Estimated by a model fitted to DFT

compound & space group & system & functional & remark & result \\
\hline
ZrSiO4 & I41/amd & Al on Si's site next to interstitial Li & ML-HSE06 & - & association energy for $\mathrm{Al_{Si}}$′ + $\mathrm{Li_{i}}^{•}$ -> ($\mathrm{Al_{Si}}$–$\mathrm{Li_{i}}$)$^{×}$ (> 0 is attractive) 0.57 eV \\
SiC & F$\bar{4}$3m & migration of the $\mathrm{In_{C}}$–$\mathrm{V_{C}}$ pair, 3C, q = -2 & ML-predicted HSE06 & - & migration barrier 5.48 eV \\
BN & F-43m & Ag on B's site next to interstitial C & ML-predicted HSE06 & shallow levels aren't counted & trap level E$_t$ − E$_v$ (2−/1−) 4.01 eV \\
cubic Y$_2$O$_3$ & - & pair made of a Mn atom occupying an Y lattice site and an Al atom occupying an Y lattice site & ML-estimated HSE06 & shallow levels aren't counted & trap level E$_t$ − E$_v$ (1−/0) 2.64 eV \\
ferroelectric orthorhombic HfO$_2$ & - & pair made of a La atom occupying a Hf lattice site and a B atom occupying a Hf lattice site & ML-HSE06 & - & association energy for $\mathrm{B_{Hf}}^{×}$ + $\mathrm{La_{Hf}}^{×}$ -> ($\mathrm{B_{Hf}}$–$\mathrm{La_{Hf}}$)$^{×}$ (> 0 is attractive) 1.65 eV \\
MgO & Fm$\bar{3}$m & pair made of a Cu atom occupying a Mg lattice site and an Ag atom occupying a Mg lattice site & ML-estimated HSE06 & shallow levels aren't counted & trap level E$_t$ − E$_v$ (0/1+) 1.12 eV \\
alpha-GaN & - & pair made of the Ga self-interstitial and a Nb atom occupying a Ga lattice site & ML-predicted HSE06 & - & association energy for Fermi level in the middle of the gap (> 0 is attractive) -0.31 eV \\
LaAlO$_3$ & R$\bar{3}$c & Ca diffusing interstitially, rhombohedral, q = +2 & ML-HSE06 & - & migration barrier 1.5 eV \\
zinc-blende InP & - & pair made of a Zr atom occupying an In lattice site and an O atom occupying a P lattice site & ML-HSE06 & shallow levels aren't counted & trap level E$_t$ − E$_v$ (1+/2+) 0.78 eV \\
sphalerite ZnTe & - & pair made of C at an interstitial site and a N atom occupying a Te lattice site & ML-estimated HSE06 & - & association energy for $\mathrm{N_{Te}}$′ + $\mathrm{C_{i}}^{•}$ -> ($\mathrm{N_{Te}}$–$\mathrm{C_{i}}$)$^{×}$ (> 0 is attractive) 1.8 eV \\
Ga$_2$O$_3$ & C2/m & migration of the $\mathrm{Se_{O}}$–$\mathrm{V_{O}}$ pair, β-phase, q = +2 & estimated r²SCAN & - & migration barrier 2.4 eV \\
cubic BAs & F$\bar{4}$3m & pair made of a Mo atom occupying a B lattice site and a La atom occupying a B lattice site & ML-predicted HSE06 & shallow levels aren't counted & trap level E$_t$ − E$_v$ (0/1+) 1.15 eV \\
theta-Al$_2$O$_3$ & - & pair made of Fe at an interstitial site and an As atom occupying an Al lattice site & ML-HSE06 & shallow levels aren't counted & trap level E$_t$ − E$_v$ (3+/4+) 1.26 eV \\
hexagonal La2O3 & P-3m1 & Si on La's site next to interstitial Fe & surrogate HSE06 & shallow levels aren't counted & trap level E$_t$ − E$_v$ (1+/2+) 3.2 eV \\
diamond-cubic Ge & - & pair made of O at an interstitial site and a substitutional Zn dopant & ML-estimated HSE06 & shallow levels aren't counted & trap level E$_t$ − E$_v$ (1−/0) 0.08 eV \\
zinc-blende AlAs & F$\bar{4}$3m & pair made of Cl at an interstitial site and a Mo atom occupying an Al lattice site & estimated HSE06 & shallow levels aren't counted & trap depth E$_c$ − E$_t$ (1+/2+) 1.42 eV \\
α-quartz SiO$_2$ & P3$_2$21 & pair made of a Si monovacancy and a C atom occupying an O lattice site & estimated HSE06 & shallow levels aren't counted & trap depth E$_c$ − E$_t$ (3−/2−) 0.96 eV \\
beta-Si$_3$N$_4$ & P6$_3$/m & pair made of a Ca atom occupying a Si lattice site and a C atom occupying a Si lattice site & ML-predicted HSE06 & shallow levels aren't counted & trap level E$_t$ − E$_v$ (0/1+) 0.64 eV \\
Ta & Im$\bar{3}$m & migration of the $\mathrm{B_{Ta}}$–$\mathrm{V_{Ta}}$ pair, bcc & ML-predicted r²SCAN & - & migration barrier 1.15 eV \\
rutile GeO$_2$ & P4$_2$/mnm & pair made of Mn at an interstitial site and a Si atom occupying a Ge lattice site & surrogate HSE06 & shallow levels aren't counted & trap level E$_t$ − E$_v$ (2+/3+) 1.2 eV \\
ordered Hf$_{0.5}$Zr$_{0.5}$O$_2$ & Pc & pair made of a S atom occupying an O lattice site and a K atom occupying a Zr lattice site, an ordered alloy & ML-estimated HSE06 & - & association energy for neutral defects (> 0 is attractive) 3.44 eV \\
zinc-blende GaP & F-43m & C on P's site next to a vacancy of Ga & ML-predicted HSE06 & - & association energy for neutral defects (> 0 is attractive) 1.02 eV \\
CaF$_2$ & Fm$\bar{3}$m & Mo diffusing interstitially, fluorite-type, q = +2 & ML-HSE06 & - & migration barrier 1.79 eV \\
C & Fd-3m & N on C's site next to Y on C's site & ML-estimated HSE06 & shallow levels aren't counted & trap level E$_t$ − E$_v$ (1−/0) 4.59 eV \\
c-In$_2$O$_3$ & - & pair made of an In monovacancy and a Ca atom occupying an In lattice site & ML-HSE06 & - & association energy for $\mathrm{Ca_{In}}$′ + $\mathrm{V_{In}}^{×}$ -> ($\mathrm{Ca_{In}}$–$\mathrm{V_{In}}$)′ (> 0 is attractive) 0.55 eV \\
diamond cubic Si & Fd-3m & In on Si's site next to interstitial vanadium (V, which isn't a vacancy) & estimated HSE06 & - & association energy for neutral defects (> 0 is attractive) 1.54 eV \\
InGaZnO$_4$ & P2/m & pair made of a Sc atom occupying a Zn lattice site and a Sc atom occupying an In lattice site, an ordered alloy & ML-estimated HSE06 & - & association energy for Fermi level in the middle of the gap (> 0 is attractive) 0.11 eV \\
ZnO & P63mc & Ge migration by the interstitial mechanism, wurtzite, charge 0 & estimated r²SCAN & - & migration barrier 0.85 eV \\
Sc$_2$O$_3$ & Ia$\bar{3}$ & Fe diffusing interstitially, bixbyite, q = +2 & ML-predicted HSE06 & - & migration barrier 1.49 eV \\
rutile SnO2 & P42/mnm & interstitial Co next to interstitial O & ML-HSE06 & - & association energy for $\mathrm{Co_{i}}^{••}$ + $\mathrm{O_{i}}^{•}$ -> ($\mathrm{Co_{i}}$–$\mathrm{O_{i}}$)$^{•••}$ (> 0 is attractive) 0.13 eV \\
zinc-blende ZnS & F-43m & Be on Zn's site next to a vacancy of Zn & ML-estimated HSE06 & shallow levels aren't counted & trap level E$_t$ − E$_v$ (2−/1−) 1.16 eV \\
HfSiO4 & I41/amd & Al on Si's site next to Ge on Hf's site & ML-predicted HSE06 & shallow levels aren't counted & trap level E$_t$ − E$_v$ (0/1+) 0.19 eV \\